Estimates, from a fitted model

For each compound: ML-estimated lattice thermal conductivity [W/(m K)]; ML-estimated highest phonon frequency [cm^-1]; ML-estimated microhardness [GPa]
RbTmZnSe3 1.47 233 1.72
PrAgGe 3.40 200 3.14
Ca2Cd4Cs3P4Sb 1.04 274 2.57
Nd0.85Si2.4Fe4Sb9.6 1.41 356 5.4
Fe2SiRh 8.1 312 6.1
Ca0.59Ba0.41Co1.92As2 4.60 287 5.2
Ba0.83Zr0.17Ru2As2 (I4/mmm) 4.06 302 4.73
Ca0.98Fe3.92Ti0.08Sb12.08 1.52 257 4.26
Pb0.85Sn0.15S 0.82 157 0.72
ZrSeO 6.2 537 6.1
Ni7C3 5.3 764 7.5
FeY0.16Sb1.84Te 1.27 247 3.72
Nb0.0405Ta0.7695CoSb 2.93 290 7.6
K3Nb2Ag3Te8 0.57 243 1.30
Mg2CdAs2 1.43 262 2.16
Ba0.9Ca0.1Mn2P2 3.67 317 3.30
Ca2In3TiGa3O13 2.48 780 7.3
Zr5Ag0.5Cu0.5Sb3 (P63/mcm) 3.61 269 5.6
SeCoBi (F-43m, #216) 2.98 251 4.95
TbPdTe3 (R-3, #148) 1.67 184 2.24
Nb0.425Sc0.425RhSb 5.6 269 6.1
K0.79Fe2.21As 3.98 319 3.81
TlSe2Co 1.79 271 1.51
Pr0.9Ru0.04Fe3.96P12 8.8 504 11.5